Predictions of a model fitted to DFT (not calculations).

Calculations on Fr2H2Br3F (Fmm2) with ML-r2SCAN+rVV10 yield an estimated least direct gap of 4.54 eV. Calculations on YMg2Rh (Cmcm) with ML-DFT-r2SCAN yield a hydrostatic bulk modulus of 67 GPa. Calculations on La2ZrPt4Si3 (P-4m2) with ML-DFT-r2SCAN yield an absorption of a small sphere in water (400 to 700 nm) of 14.5 μm²/μm³. Calculations on La6Pt13Cd4 (Im-3m) with ML-DFT-r2SCAN yield an absorption of a small sphere in water (400 to 700 nm) of 15.2 μm²/μm³. Calculations on PbZrO4 (I41md) with ML-r2SCAN shifted to the HSE06 gap yield an onset of direct absorption at 10 per μm of 3.78 eV. Calculations on C2/m Sr2Ru3O10(110) on P4/nmm BaZrN2(001) with ML-r2SCAN+rVV10 with HSE06 band edges (remark: this method failed a lab check) yield a hole barrier of 0.57 eV. Calculations on La3Zn7Ag2 (R-3m) with ML-DFT-r2SCAN yield a daylight through a 10 nm film of 23.4 %. With ML-r2SCAN + SOC, we obtain for RbK2TaPo4 (I-42m) a valence spin splitting coefficient α of 0.2209 eV Å. Calculations on La2Mn3Fe (Cmcm) with ML-DFT-r2SCAN yield a magnetisation of 0.005 T. Calculations on CaBi2MoO6 (C2/c) with ML-r2SCAN+U yield a distance to the next valence band of its spin of 0.009 eV. With ML-DFT-r2SCAN, we obtain for La2PdPtAu (P21/m) a resistivity times mean free path along best axis of 18.3 ×10⁻¹⁶ Ω m². Calculations on Be3In2Si2P4S4 (P-4) with ML-DFT-r2SCAN yield a density of 3.25 g/cm³. Calculations on VPtB3 (Cmcm) with ML-DFT-r2SCAN yield a size of the spin polarisation at Fermi level of 0.2 %. With ML-r2SCAN shifted to the HSE06 gap, we obtain for BaBe3Si2As2 (P21) a refractive index at 589 nm (along c) of 4.10. With ML-r2SCAN with HSE06 band edges, we obtain for the LuSi–c-BN (001) interface (remark: this method failed a lab check) a hole barrier of 2.48 eV. Calculations on MgSrSnF6 (P312) with ML-r2SCAN+U shifted to the HSE06 gap yield a Abbe number of 30.7.